Surrogate-model predictions

YOF (yttrium oxyfluoride) [R-3m, no. 166], diffusion of interstitial W, rhombohedral, 6+ charge state | estimated DFT (r2SCAN) | migration barrier: 2.68 eV
MgO [Fm-3m], As migration by the vacancy mechanism, rock-salt, on O's site, paired with a vacancy of O, charge +3 | ML-predicted DFT (r2SCAN) | migration barrier: 2.72 eV
HfSiO4 (hafnium orthosilicate) [I41/amd, no. 141], diffusion of interstitial Cu, zircon-type, neutral charge state | ML-predicted DFT (r2SCAN) | migration barrier: 0.16 eV
LaAlO3 (LAO) [R-3c, no. 167], diffusion of interstitial Ni, rhombohedral, 3+ charge state | surrogate DFT (r2SCAN) | migration barrier: 2.64 eV
Sc2O3 [Ia-3], Re migration by the vacancy mechanism, bixbyite, on Sc's site, paired with a vacancy of Sc, charge -1 | ML-hybrid DFT (HSE06) | migration barrier: 3.2 eV
HfO2 (hafnia) [P21/c, no. 14], Hf-vacancy-assisted migration of Hf-site Fe, monoclinic, 3- charge state | ML-DFT (r2SCAN) | migration barrier: 3.04 eV
SnO2 (stannic oxide) [P42/mnm, no. 136], diffusion of interstitial Ge, rutile, 4+ charge state | ML-predicted DFT (r2SCAN) | migration barrier: 0.44 eV
ZnO (zinc(II) oxide) [P63mc, no. 186], Zn-vacancy-assisted migration of Zn-site La, wurtzite, 1- charge state | ML-estimated hybrid DFT (HSE06) | migration barrier: 1.63 eV
SiC (silicon carbide) [F-43m, no. 216], Si-vacancy-assisted migration of Si-site In, 3C, 1+ charge state | ML-DFT (r2SCAN) | migration barrier: 6.71 eV
ZrO2 (zirconium dioxide) [P21/c, no. 14], Zr-vacancy-assisted migration of Zr-site Zn, monoclinic, 6- charge state | surrogate DFT (r2SCAN) | migration barrier: 2.08 eV
Cu2O [Pn-3m], Ru migration by the interstitial mechanism, cuprite, charge +2 | surrogate DFT (r2SCAN) | migration barrier: 0.97 eV